These calculated values have been blurred a little, so none is exact.

System: arsenic incorporated in the film on the silicon site surrounded by 5 titanium and 3 silicon atoms (site 7) in sample 11 of silicon contacted with amorphous Ti<sub>0.50</sub>Si<sub>0.50</sub>; functional: approximate HSE06+SOC; segregation energy with respect to a bulk site: about -0.71 eV.
In the case of the Na–P complex (Na<sub>Cd</sub>–P<sub>Te</sub>) in zinc blende CdTe (F-43m, No. 216) (remark: the host may rearrange around Na_Cd–P_Te(0); a lower state of Na_Cd–P_Te(0) may be missing), the complex binding energy (neutral pair from neutral constituents, energy cost of separating the pair) from approximate hybrid DFT (HSE06) is 0.82 eV.
For the Mg–vacancy complex (Mg<sub>Al</sub>–Vac<sub>Al</sub>) in wurtzite AlN (remark: Mg_Al–v_Al can rearrange into a lower defect; v_Al can rearrange into a lower defect), we find the approximate hybrid DFT (HSE06) complex binding energy ((Mg<sub>Al</sub>–Vac<sub>Al</sub>)<sup>0</sup> from Mg<sub>Al</sub><sup>-</sup> + Vac<sub>Al</sub><sup>+</sup>, energy cost of separating the pair) to be about 0.4 eV.
System: the tetragonal K<sub>2</sub>MgH<sub>4</sub>(001)/orthorhombic InGaN<sub>2</sub>(100) [wurtzite (11-20)] interface; functional: approximate r2SCAN+rVV10 with HSE06 band edges; conduction-band edge of K<sub>2</sub>MgH<sub>4</sub> above that of InGaN<sub>2</sub>: 0.47 eV.
Approximate r2SCAN+rVV10 with HSE06 band edges valence-band edge of AlAs above that of ZrO<sub>2</sub> for the cubic AlAs(110)/cubic ZrO<sub>2</sub>(110) interface: about 3.26 eV.
For the F–H complex (F<sub>O</sub>–H<sub>i</sub>) in romarchite (SnO), the approximate hybrid DFT (HSE06) complex binding energy (neutral pair from neutral constituents, energy cost of separating the pair) is 0.72 eV.
Turning to the Si(110)/HfSi interface (remark: this method failed its lab check), the approximate r2SCAN with HSE06 band edges E<sub>c</sub> − E<sub>F</sub> at the interface amounts to 0.23 eV.
The approximate DFT (r2SCAN) migration barrier in all three dimensions for Mo interstitial migration in zinc blende AlAs (neutral charge state) (remark: At the highest saddle the closed shell isn't the lowest electronic state; If the spin changes on the way, to 4 unpaired electrons, the barrier in r2SCAN could be as low as 2.25 eV; If the spin changes on the way, to 4 unpaired electrons, the barrier in HSE06 could be as low as 2.22 eV; If the spin changes on the way, to 2 unpaired electrons, the barrier in r2SCAN in the smaller cell could be as low as 2.72 eV) is about 3.6 eV.
In this work, the ΔE<sub>seg</sub> (bulk Ge → interface) for the O interstitial at the interface between the Ge layer and the underlying Si<sub>0.25</sub>Ge<sub>0.75</sub>(001) (areal density 0.79 × 10¹⁴ cm⁻²) (remark: the alloy is an ordered stand-in) at the approximate DFT (r2SCAN) level is about -1.9 eV.
Modelling Zr on Hf's site next to interstitial Cu in monoclinic HfO2 (P21/c) with approximate hybrid DFT (HSE06), one finds that the complex binding energy (neutral pair from neutral constituents, energy cost of separating the pair) is about -0.07 eV.
Within the approximate DFT (r2SCAN) approximation, the energy to transfer the dopant from the In<sub>0.25</sub>Ga<sub>0.75</sub>N interior to the interface for Cu_i at the In<sub>0.25</sub>Ga<sub>0.75</sub>N/GaN(0001) heterointerface (areal density 2.85 × 10¹⁴ cm⁻²) takes the value 0.1 eV.
Approximate hybrid DFT (HSE06) predicts the complex binding energy (Fermi energy at the conduction band edge, energy cost of separating the pair) for the Ge–Ge complex (Ge<sub>Si</sub>–Ge<sub>Si</sub>) in beta-Si<sub>3</sub>N<sub>4</sub> (remark: Ge_Si–Ge_Si(-4) has rearranged away from the named sites; Ge_Si–Ge_Si(-4) may not be converged; some electrons of Ge_Si–Ge_Si(-4) may be the host's own) to be -1.64 eV.
The approximate hybrid DFT (HSE06) data give the migration barrier in all three dimensions for Mn interstitial migration in tetragonal SrTiO<sub>3</sub> (3+ charge state, unpaired electrons: 4) as about 1.8 eV.
